Estimates, from a fitted model

Columns: ML-estimated second-order elastic constant C44 [GPa]; ML-estimated volume per atom [Å³]; ML-estimated thermal conductivity [W/(m K)]; ML-estimated polycrystalline bulk modulus [GPa]; ML-estimated hardness [GPa]
Mg3Al2Ge3O12 is 86, 9.9, 4.30, 161, 13.5
Sr3ZnMo3O10 is 60, 12.5, 3.06, 163, 9.3
TlB2 is 24.2, 13.1, 33.4, 90, 5.9
Mo5GeP2 is 121, 14.4, 13.6, 244, 11.6
Ni0.9Cr0.1 is 139, 11.0, 44.1, 195, 1.75
CsKBr2 is 4.49, 40, 1.22, 14.2, 0.109
Dy2Zr2O7 is 92, 13.1, 1.94, 169, 12.5
cubic Cu3Te2Cl2 (space group I213, no. 199) is 13.4, 22, 2.44, 38.6, 1.15
hexagonal Nb9As7O (space group P-6, no. 174) is 91, 16.8, 4.25, 171, 7.7
F2 is 1.66, 15.2, 2.33, 4.01, 0.52
Ni0.97Ti0.03F2 is 47.1, 11.1, 7.7, 113, 3.25
OsAgCl5 is 7.0, 24, 0.92, 18.2, 1.29
Nb0.17V0.83 is 36.5, 14.6, 19.6, 165, 3.12
SrTa3 is 20.3, 23, 11.9, 84, 3.55
Ti2Ge3P6S25 is 11.1, 25, 1.70, 14.1, 1.74
Ho2Mo0.02Ti1.98O7 is 98, 11.7, 2.00, 205, 11.8